Q: What does ML-DFT (r2SCAN) give for monoclinic Rh2Ni2Hf3As4 in Pm?
A: The wavelength at the reflectance minimum is 570 nm.

Task: estimate the ML-r2SCAN+rVV10 result for rhombohedral CuRh3Ba8 in R-3m.
Answer: wavelength at the reflectance minimum 508 nm

Task: estimate the ML-DFT (r2SCAN) result for monoclinic Tc2CaGe2 in C2/m.
Answer: wavelength at the reflectance minimum 550 nm

Task: estimate the ML-DFT (r2SCAN) result for monoclinic La3Ge2N2 in P21/m.
Answer: wavelength at the reflectance minimum 538 nm

Task: estimate the ML-DFT (r2SCAN) result for Zn3MnGa3Si2 in P-4m2.
Answer: wavelength at the reflectance minimum 559 nm

Q: What does ML-DFT (r2SCAN) give for trigonal CuAl2Ca6Ge9 in P31m?
A: The wavelength at the reflectance minimum is 552 nm.

Q: What does ML-DFT (r2SCAN) give for tetragonal GaCu2BaGe in P4mm?
A: The wavelength at the reflectance minimum is 436 nm.

Q: What does ML-DFT (r2SCAN) give for Sc2MnZn3 in P63/mmc?
A: The wavelength at the reflectance minimum is 441 nm.